formula	method	n-type barrier height [eV]
Al3Sc(111)/SrO-ended SrTiO3(001) interface	ML-r2SCAN+rVV10 with HSE06 band edges	0.16
Tl(0001)/BaWO4(001) interface	ML-r2SCAN+rVV10 with HSE06 band edges	1.74
Cr(110) on NaCl(001) (rock salt structure)	ML-r2SCAN+rVV10 with HSE06 band edges	1.93
Co(0001)/LiTaO3(11−20) interface	ML-r2SCAN+rVV10 with HSE06 band edges	1.47
Mo(110)/YVO4(110) interface	ML-r2SCAN+rVV10 with HSE06 band edges	0.36
Al(111) on Zr-ended CaZrO3(010) (orthorhombic perovskite structure)	ML-r2SCAN+rVV10 with HSE06 band edges	1.52
Os(0001)/Ti-ended CaTiO3(010) interface	ML-r2SCAN+rVV10 with HSE06 band edges	0.66
Fe(110)/B2O3(01−11) interface	ML-r2SCAN+rVV10 with HSE06 band edges	3.29
RuAl(110) on Si3N4(10−10) (α-silicon nitride structure)	ML-r2SCAN+rVV10 with HSE06 band edges	3.95
Ba(110) on MgO(001) (rock salt structure)	ML-r2SCAN+rVV10 with HSE06 band edges	2.09
Pt3Sn(111)/La2O3(0001) interface	ML-r2SCAN+rVV10 with HSE06 band edges	2.92
Zn(0001)/LiF(001) interface	ML-r2SCAN+rVV10 with HSE06 band edges	5.94